V3Fe5B2 (P4/mbm) | ML-DFT (r2SCAN) | bare plasma frequency ω_pl 2.42 eV
a-Hf–Si–Ge–O–N (21.5 at.% Hf, 15.5 at.% Si, 2.8 at.% Ge, 21.7 at.% O and 38.6 at.% N) | ML-r2SCAN+rVV10 (remark: a learned potential made the glass) | formation energy per atom -2.02 eV per atom
Tl2Cu3MnF12 (C2/c) | ML-r2SCAN+U | estimated energy gap 1.04 eV
CdCoS2 (Pna21), La_Cd | an ML model of the study of a defect (r2SCAN+rVV10, against HSE06's band edges) (remark: further charges may be stable) | defect formation energy at mid-gap under the most favorable growth conditions 1.29 eV